Surrogate-model predictions

ML-predicted HSE06 run on Hf0.5Zr0.5O2 in hafnia's polar orthorhombic form, with Hf and Zr in alternate (001) planes, complex of interstitial iron and interstitial oxygen finished: neutral-state association energy = 2.76 eV
ML-HSE06 run on c-Si, extra, interstitial Fe atom paired with interstitial O finished: binding energy at E_F = the conduction band's bottom = 0.43 eV
ML-predicted HSE06 run on alpha-quartz GeO2 in P3121, Al_Ge-B_Ge complex finished: binding energy of the pair in charge state -1 = 0.62 eV
estimated HSE06 run on hexagonal La2O3 in P-3m1, F_O-Ti_La pair finished: binding energy (positive if they attract) (Fermi level at mid-gap) = 0.2 eV
ML-predicted HSE06 run on baddeleyite-type HfO2, Ba_Hf-Re_Hf complex finished: binding energy (positive if they attract) (Ba_Hf(-2) + Re_Hf(-1) → Ba_Hf–Re_Hf(-3)) = -0.14 eV
ML-HSE06 run on rutile SnO2, nearest-neighbor pair of an O vacancy and a Ti atom occupying a Sn site finished: binding energy for E_F pinned at mid-gap = 0.5 eV
ML-estimated HSE06 run on monoclinic ZrO2, Hf on Zr's site next to interstitial N finished: fixed-charge binding energy (q = +1) = 0.01 eV
surrogate HSE06 run on zinc-blende InP, In atom at an interstitial site paired with interstitial Li finished: energy gain upon In_i(+1) + Li_i(+1) + 2 e⁻ → In_i–Li_i(0) = -0.01 eV
surrogate HSE06 run on 4H-SiC, interstitial Cr next to interstitial F finished: pair binding energy for a Fermi level at mid-gap = 1.06 eV
ML-estimated HSE06 run on diamond-cubic Ge in Fd-3m, Zn_Ge substitution beside gallium on the germanium site finished: neutral complex dissociation energy = -0.11 eV
ML-predicted HSE06 run on alpha-quartz SiO2, single Y atom replacing Si and F on the O sublattice side by side finished: binding energy of the complex formed via F_O(+1) + Y_Si(-1) → F_O–Y_Si(0) = 2.81 eV
ML-predicted HSE06 run on wurtzite GaN, single F interstitial in the first coordination shell of the Ti-on-Ga substitution finished: pair binding energy for a Fermi level at the conduction band's bottom = 0.63 eV
ML-HSE06 run on zinc-blende ZnS, first-neighbour pair formed by substitutional W on the Zn site and As on the Zn sublattice finished: binding energy with pair and constituents neutral = 0.77 eV
ML-predicted HSE06 run on wurtzite ZnO in P63mc, Ti on the Zn site beside a Si_Zn substitution finished: charge-neutral pair binding energy = -0.46 eV
ML-predicted HSE06 run on wurtzite BeO in P63mc, Li interstitial next to an extra, interstitial Ni atom finished: pair binding energy at total charge +1 = 0.25 eV
surrogate HSE06 run on monoclinic Ga2O3, Ge on Ga's site next to Si on O's site finished: binding energy (Fermi level at mid-gap) = -0.45 eV
ML-HSE06 run on cubic GaAs, one Si atom in place of a host Ga atom as a nearest neighbour of one Se atom in place of a host As atom finished: complex binding energy for total charge 0 = -0.1 eV
surrogate HSE06 run on rock-salt MgO, Al_Mg-Co_i complex finished: Fermi-level-dependent binding energy at the valence band's top = -1.04 eV
ML-predicted HSE06 run on rhombohedral LaAlO3, Ca on La's site next to Hf on Al's site finished: binding energy evaluated at the valence band's top = 0.06 eV
surrogate HSE06 run on zinc-blende GaSb, nearest-neighbor pair of a Na atom at an interstitial site and substitutional F on the Sb sublattice finished: binding energy with the Fermi level at the conduction band's bottom = 1.09 eV
ML-estimated HSE06 run on 2H-WS2 in P63/mmc, Fe on W's site next to Se on S's site finished: binding energy, neutral complex from neutral partners = 0.01 eV
ML-predicted HSE06 run on α-Al2O3, manganese interstitial next to interstitial nickel finished: binding energy (positive if they attract) (Mn_i(+2) + Ni_i(+2) → Mn_i–Ni_i(+4)) = -1.14 eV
estimated HSE06 run on h-BN, complex of an interstitial C atom and the Cl_N substitutional defect at nearest-neighbour separation finished: binding energy with the Fermi level at mid-gap = 2.72 eV
ML-HSE06 run on rutile TiO2, S occupying one O site as a nearest neighbour of substitutional Ca on the Ti site finished: binding energy at E_F = mid-gap = 0.05 eV
ML-HSE06 run on 2H-WSe2 in P63/mmc, Al_W-Fe_i pair finished: E_B (neutral) = 2.8 eV
ML-HSE06 run on bulk 2H-MoS2, Ba_Mo-Ca_Mo complex finished: binding energy of the complex formed via Ba_Mo(0) + Ca_Mo(-1) → Ba_Mo–Ca_Mo(-1) = 1.51 eV
ML-HSE06 run on bixbyite In2O3 in Ia-3, Ge at an In site paired with a Li_i interstitial finished: binding energy for all-neutral constituents = -0.17 eV
ML-predicted HSE06 run on cubic Y2O3, C_Y substitutional defect directly beside Al at a site normally held by Y finished: pair binding energy at total charge -1 = 0.96 eV
ML-HSE06 run on 2H-AlN, single N interstitial and the Zn-on-Al substitution side by side finished: charge-conserving binding energy for Zn_Al(-1) + N_i(-1) → Zn_Al–N_i(-2) = -0.47 eV
ML-estimated HSE06 run on InGaZnO4 in P2/m, Ge on the Ga site next to Zn replacing a Ga atom, an ordered alloy finished: defect-pair binding energy for Ge_Ga(+1) + Zn_Ga(0) → Ge_Ga–Zn_Ga(+1) = 0.12 eV
ML-HSE06 run on tetragonal SrTiO3, nearest-neighbor pair of substitutional Si on the Sr sublattice and substitutional Nb on the Ti sublattice finished: binding energy (positive if they attract) (Nb_Ti(+1) + Si_Sr(0) → Nb_Ti–Si_Sr(+1)) = 0.05 eV